Source of all values: a machine-learned model estimating the named method's output, not calculations or measurements. Some random noise has been added.

With the ML-HSE functional, the binding energy Eb (neutral pair from neutral constituents, positive means attraction) for the Cr(i)-Ru(i) complex in zinc-blende ZnSe works out to about 2.5 eV.
Within the ML-HSE approximation, the binding energy of the complex (neutral pair from neutral constituents, isolated defects minus complex) for the zirconium–gallium complex (Zrᵢ–Ga(In)) in zincblende InP takes the value 0.8 eV.
According to ML-HSE, the binding energy (positive if they attract) (between neutral defects) for a chlorine–phosphorus defect pair ($\mathrm{Cl_{O}}$–$\mathrm{P_{O}}$) in ceria (CeO$_{2}$) equals 2.2 eV.
[ML-HSE] The binding energy (positive if they attract) (between neutral defects) for the Pd-Bi pair (Pd_i–Bi_N) in AlN is 0.8 eV.
Modelling substitutional phosphorus on the W site immediately neighbouring a single arsenic atom replacing Se in single-layer WSe<sub>2</sub> with ML-HSE, one finds that the pair stabilization energy (energy saved by combining two neutral defects into a neutral complex) is 0.9 eV.
Checked the ML-HSE E<sub>bind</sub> (neutral defects, positive means attraction) for Ag<sub>i</sub>–Sb<sub>In</sub> in CuAu-type In<sub>0.5</sub>Ga<sub>0.5</sub>As (ordered alloy phase) and got about 0.1 eV.
For Br on Te's site next to interstitial N in zinc-blende CdTe (F-43m), the binding energy (neutral pair from neutral constituents, energy released on pairing) at the ML-HSE level of theory is about 1.19 eV.
